Mo3O4(PO4)3 in #2 by ML-r²SCAN+U -> electron band mass 9 mₑ
C18H16Cl4N2O2 in P-1 by ML-r²SCAN+rVV10 -> electron band mass 5 mₑ
TlI2 in #52 by ML-r²SCAN -> electron band mass 0.8 mₑ
Cs5Rb3Br6Cl2 in #2 by ML-r²SCAN+rVV10 -> electron band mass 0.4 mₑ
SrHI2 in #46 by ML-r²SCAN+rVV10 -> electron band mass 0.8 mₑ
CdAl2Br8 in Pc by ML-r²SCAN+rVV10 -> electron band mass 0.5 mₑ
ZrTiWO7 in #174 by ML-r²SCAN+rVV10 -> electron band mass 1.6 mₑ
BCoV4O12 in #5 by ML-r²SCAN+U -> electron band mass 8 mₑ